Values estimated by a neural network for real and hypothetical materials.

Calculations on SmPd2Ge2 (I4/mmm) with ML-r²SCAN yield a resistivity–mean free path product (ρλ) of 12 ×10⁻¹⁶ Ω m².
With ML-r2SCAN+U shifted to the HSE06 gap, we obtain for NaGa3O5 (#58) a predicted absorption onset energy minus bandgap of 0.25 eV.
Calculations on Ca2Sc2Si2O (I4/mmm) with ML-r²SCAN yield a minimum reflectance of the dip of 35 %.
With ML-r²SCAN, we obtain for GeOAl (#11) a mean ε2 over 800–2500 nm (interband only, no Drude term) of 5.
Calculations on ZnMn2GeO6 (R3) with ML-r2SCAN+U yield an average sound velocity of 3.9 km s⁻¹.
With ML-r²SCAN, we obtain for AgScS2 (#26) (absolute temperature 300 K) a lattice component of thermal diffusivity of 0.6 mm²/s.
With ML-PBEsol, we obtain for BaNb3S7 (#174) a magnetic moment of 0.00 μB/atom.
With ML-r²SCAN, we obtain for Ga3BC3 (#194) a total IR intensity of 7052 km/mol.